Estimates for ideal, clean interfaces

[estimated r²SCAN+rVV10] P6₃/mmc Sr (0001) on top of P3̄c1 Mg₄Ta₂O₉ (0001) (remark: this method failed a lab check: work of separation): work of separation = 0.86 J m-2
[estimated r²SCAN+rVV10] P4/mmm MnGa (001) on top of Pm3̄m CoGa (110): work of separation = 3.69 J m-2
[estimated r²SCAN+rVV10] Pnma Nb₂C (100) on top of Pm3̄m SrMg (110): work of separation = 2.13 J m-2
[estimated r²SCAN+rVV10] Fm3̄m KCl (100) on top of Pm3̄m Ca₃BiN (100): work of separation = 0.41 J m-2
[estimated r²SCAN+rVV10] R3̄m Y₂C (0001) on top of Cmcm CaSO₄ (100) (remark: this method failed a lab check: work of separation): work of separation = 0.83 J m-2
[estimated r²SCAN+rVV10] P4/mmm MnIr (101) on top of Fm3̄m Co₂FeGa (100): work of separation = 4.35 J m-2
[estimated r²SCAN+rVV10] P63/mmc Sr(10-10) on P63/mmc Ru2B3(10-12): work of separation = 2.66 J m-2
[estimated r²SCAN+rVV10] Fd-3m TiW(111) [bcc (111)] on C2/c CaGa4O7(20-1) (remark: this method failed a lab check: work of separation): work of separation = 3.77 J m-2
[estimated r²SCAN+rVV10] R3̄m Bi (0001) on top of P6̄m2 ZrTe (101̄1): work of separation = 1.14 J m-2
[estimated r²SCAN+rVV10] Pnnm RuSb2(010) on Imma SiB3(100): work of separation = 2.75 J m-2
[estimated r²SCAN+rVV10] R3̄c Ti₂O₃ (112̄0) on top of I4/mmm Sr₄As₂O (101) (remark: this method failed a lab check: work of separation): work of separation = 1.19 J m-2
[estimated r²SCAN+rVV10] Cmcm ZrSi (010) on top of I4/mmm NbGa₃ (101): work of separation = 2.82 J m-2
[estimated r²SCAN+rVV10] Fm3̄m TbN (100) on top of Ama2 Sr₂SnS₄ (100): work of separation = 0.68 J m-2
[estimated r²SCAN+rVV10] Fd3̄m HfMo₂ (110) on top of Fm3̄m Pt (110): work of separation = 5.76 J m-2
[estimated r²SCAN+rVV10] Pm3̄m LaPb₃ (100) on top of P4/mmm TiAlN₂ (001) [rock salt (100)]: work of separation = 1.35 J m-2
[estimated r²SCAN+rVV10] P63/mmc Ru(10-11) on I4/mcm Ta5Ge3(101): work of separation = 5.35 J m-2